{"formula": "LaAgW2", "sg": "P4/nmm", "xc": "ML-r²SCAN", "estimated band-gap energy [eV]": 0.00}
{"formula": "Ca2HfS4", "sg": "Pbam", "xc": "ML-r2SCAN+rVV10", "compression modulus [GPa]": 66}
{"formula": "CsCl-type YAg(110)/cubic K2SiF6(111) interface", "xc": "ML-r2SCAN+rVV10", "remark": "this method failed a lab check", "interfacial work of separation [J m⁻²]": 0.31}
{"formula": "amorphous As40Mg38Ti13Al9 oxide", "xc": "ML-r²SCAN", "remark": "a learned potential made the glass", "energy of formation per atom [eV atom⁻¹]": -2.58}
{"formula": "AgScTi2O6", "sg": "P21/m", "xc": "ML-r²SCAN", "electronic part of the relative permittivity at the r²SCAN level": 5.25}
{"formula": "SrMnLa2O5(1 0 0) surface", "sg": "P21/c", "case": "from the bulk band edges", "xc": "ML-HSE06", "ionisation energy [eV]": 3.73}
{"formula": "Mg8PtCu2", "sg": "C2/m", "xc": "ML-r²SCAN", "free-carrier plasma frequency [eV]": 6.10}
{"formula": "Sc11Ru4", "sg": "Fm-3m", "xc": "ML-r²SCAN", "free-carrier plasma frequency [eV]": 1.46}
{"formula": "NiIr", "sg": "C2/m", "xc": "ML-r²SCAN", "free-carrier plasma frequency [eV]": 4.94}
{"formula": "Zr3Ta3Al", "sg": "C2/m", "xc": "ML-r2SCAN+rVV10", "estimated band-gap energy [eV]": 0.00}
{"formula": "Ta2Mo2C3", "sg": "C2/m", "case": "C and Mo on each other's sites, charge: 0", "xc": "ML-r²SCAN", "ΔE for site exchange of a nearby atom pair [eV]": 8.60}
{"formula": "Sc15Zn3Ga2Fe12C17", "sg": "Pmma", "xc": "ML-PBEsol", "estimated band-gap energy [eV]": 0.00}
{"formula": "Ta in Rh at 900 K", "xc": "ML-r²SCAN", "GB segregation free energy [eV]": -0.17}
{"formula": "YMg2As3O10", "sg": "C2/c", "xc": "ML-HSE06", "high-frequency dielectric constant": 3.10}
{"formula": "aluminum silicon titanium oxynitride glass (Si/(Al+Si+Ti) = 0.39, Ti/(Al+Si+Ti) = 0.07, N/(N+O) = 0.36)", "xc": "ML-r²SCAN", "remark": "a learned potential made the glass", "estimated E_g including tail states [eV]": 2.26}
{"formula": "BaSrTiF6", "sg": "C2/m", "xc": "ML-r2SCAN+U", "estimated band-gap energy [eV]": 1.83}
{"formula": "Sc3Hf4ZrN8(01-15) surface", "sg": "R-3m", "xc": "ML-PBEsol", "WF [eV]": 2.35}
{"formula": "AlAsSb (Sb fraction 0.125)–ZnSe heterointerface (substrate: GaSb(001))", "xc": "ML-HSE06 + SOC", "remark": "this method failed a lab check", "conduction band offset E_c(ZnSe) − E_c(AlAs0.875Sb0.125) [eV]": -0.24}
{"formula": "ZrTa3Pt4", "sg": "I4/mmm", "case": "(110) surface", "xc": "ML-r²SCAN", "WF [eV]": 4.39}
{"formula": "ZrGe2Al3", "sg": "P4/mmm", "xc": "ML-r²SCAN", "ΔH_f [eV atom⁻¹]": -0.18}
{"formula": "SnPtClO3F", "sg": "Immm", "xc": "ML-PBE0", "estimated band-gap energy [eV]": 3.31}
{"formula": "Ba4HgTe5", "sg": "R-3m", "xc": "ML-r2SCAN+rVV10", "estimated band-gap energy [eV]": 1.10}
{"formula": "In0.3125Ga0.6875As0.3125Sb0.6875–InAlAs (In fraction 0.8125) heterointerface (substrate: InAs(001))", "xc": "ML-HSE06 + SOC", "remark": "this method failed a lab check", "valence band offset E_v(In0.3125Ga0.6875As0.3125Sb0.6875) − E_v(In0.8125Al0.1875As) [eV]": 0.55}
{"formula": "Ag2CuMnF6", "sg": "P21/c", "xc": "ML-HSE06, on the structure from r2SCAN+U", "high-frequency dielectric constant": 2.95}